Estimated by a model fitted to DFT

surrogate r²SCAN+rVV10 predicts that cubic Fe(111) covered by cubic Mo3Si(100) has a separation work of 4.58 J/m2.